Within ML-r2SCAN+rVV10 with HSE06 band edges, the tetragonal CaMoO4 (101)/cubic AlP (110) heterojunction is found to have a hole barrier from CaMoO4 into AlP of -2.96 eV.
Within ML-r2SCAN+rVV10 with HSE06 band edges, the cubic Ge (111)/orthorhombic Ta3I7 (001) heterojunction is found to have a hole barrier from Ge into Ta3I7 of 0.78 eV.
Within ML-r2SCAN+rVV10 with HSE06 band edges, the trigonal CaCd2Sb2 (0001)/cubic CdTe (110) heterojunction is found to have a hole barrier from CaCd2Sb2 into CdTe of 0.93 eV.
Within ML-r2SCAN+rVV10 with HSE06 band edges, Pm-3m SrTiO3(100) on F-43m InP(110) is found to have a hole barrier from SrTiO3 into InP of -1.94 eV.
Within ML-r2SCAN+rVV10 with HSE06 band edges, F-43m AlSb(110) on I-42d CuAlS2(110) is found to have a hole barrier from AlSb into CuAlS2 of 1.07 eV.
Within ML-r2SCAN+rVV10 with HSE06 band edges, the rhombohedral InSe (0001)/orthorhombic BaMgF4 (010) heterojunction, coincidence cell 2 is found to have a hole barrier from InSe into BaMgF4 of 4.40 eV.
Cmc21 Sr2Nb2O7(010) on R-3 Ba2BiSbO6(10-14) was studied in ML-r2SCAN+rVV10 with HSE06 band edges, where its hole barrier from Sr2Nb2O7 into Ba2BiSbO6 equals -2.17 eV.
I-42d AgInSe2(110) on Cmc21 Si2N2O(110) was studied in ML-r2SCAN+rVV10 with HSE06 band edges, where its hole barrier from AgInSe2 into Si2N2O equals 1.55 eV.